F-43m GaAs (110) with a Pmna PdP2O6 (210) overlayer by ML-r²SCAN+rVV10 with HSE06 band edges => VBO (PdP2O6 − GaAs) -1.62 eV
Fe3Li3Sr6Si6As16 (I4/mmm, no. 139) by ML-DFT-HSE06 => estimated VBM–CBM gap 0.00 eV
Au, Ba at infinite dilution by ML-DFT-r2SCAN => heat of solution ΔH_sol from the pure element -0.27 eV
P63/mmc MoS2 (0001) with a Cmc21 Ca3Ti2O7 (110) overlayer by ML-r²SCAN+rVV10 with HSE06 band edges => VBO (Ca3Ti2O7 − MoS2) -1.28 eV
P6422 TaSi2 (0001) contact to Fm-3m KF (100) by ML-r²SCAN+rVV10 with HSE06 band edges (remark: this method failed a lab check) => E_c − E_F at the interface 1.61 eV
ML SnS2 contacted by Sb (01-12) by ML-r²SCAN+rVV10 => unrelaxed work of adhesion 0.34 J/m^2
SrHf0.25Zr0.75O3/KNbO3 heterojunction on K0.5Ag0.5NbO3(001) by an ML model of a dielectric-dependent hybrid + spin-orbit coupling (remark: this method failed a lab check) => VBO (SrZr0.75Hf0.25O3 − KNbO3) -0.41 eV
ReZnSi2Ge2 (Fd-3m, no. 227) by ML-DFT-r2SCAN => r2SCAN plasma frequency 3.44 eV
HfAgCuZn (Pmm2) by ML-DFT-r2SCAN => plasma energy 4.46 eV
RuRhSe4 (I4/mcm, no. 140) by ML-DFT-r2SCAN => heat of formation -0.33 eV atom⁻¹
AlWGe (P4/nmm, no. 129), Al_Ge + Ge_Al antisite pair, charge: 0 by ML-DFT-r2SCAN => swap energy ΔE_swap for two nearby atoms 0.39 eV
In0.3125Ga0.6875As0.3125Sb0.6875/MgSe0.6875Te0.3125 on Al0.0625Ga0.9375Sb(001) by ML-HSE06 + spin-orbit coupling (remark: this method failed a lab check) => VBO (In0.3125Ga0.6875As0.3125Sb0.6875 − MgSe0.6875Te0.3125) 1.67 eV
a-GaTiOx (Ga:Ti = 91:9) by ML-r²SCAN with HSE06's shift (remark: a learned potential made the glass; this method failed a lab check) => estimated Tauc-plot optical bandgap 3.75 eV
a-SiBaAlOx (Si:Ba:Al = 81:18:1) by ML-r²SCAN with HSE06's shift (remark: a learned potential made the glass; this method failed a lab check) => estimated Tauc-plot optical bandgap 6.47 eV
Fm-3m NaBr (100)/Fdd2 Sr3As4 (010) interface by ML-r²SCAN+rVV10 (remark: this method failed a lab check) => work of separation per unit area 0.40 J/m^2
a-Y–Si–Te (42 at.% Y, 23 at.% Si and 35 at.% Te) by ML-r²SCAN+rVV10 (remark: a learned potential made the glass) => elastic modulus 50.5 GPa